Surrogate-model predictions for materials that may not exist

Calculations on GaMg in contact with amorphous Al2O3 with ML-DFT-r2SCAN (remark: a learned potential made the glass; this method failed a lab check) yield a gate electrode EWF of 3.45 eV. With ML-DFT-r2SCAN, we obtain for rhombohedral ordered Ta0.5Nb0.5N (R3m) a plasma energy ħω_p of 1.15 eV. With ML-r2SCAN+D4, we obtain for triclinic C14H10O4Sn (P-1) (remark: without LO-TO splitting) a highest Γ-point phonon frequency of 3281 cm⁻¹. Calculations on monoclinic CsSc(SO4)2 (C2/m) with ML-r2SCAN+rVV10 yield a G of 21.1 GPa. Calculations on monoclinic KGa3O6 (C2/m) with ML-DFT-r2SCAN yield a bulk modulus K of 77 GPa. With ML-r2SCAN+rVV10 with HSE06 band edges, we obtain for the Sb2Te(0001) [P-3m1]/ZnAs2(100) [P21/c] interface (remark: this method failed a lab check) an n-SBH of 0.68 eV. Calculations on monoclinic ordered BaNaYSe1.8S1.2(1 0 0) (C2/c) with ML-RPBE yield an oxygen adsorption energy calculated with the RPBE functional of 0.90 eV. Calculations on monoclinic FeZr3Se6 (C2/m) with ML-DFT-HSE06 yield a predicted energy gap of 0.00 eV.